| Compound | Space group | System | Functional | Surface energy γ [J/m^2] |
|---|---|---|---|---|
| Pt₄HfMn | No. 186 | (101̄0) facet | ML-r2SCAN | 1.8 |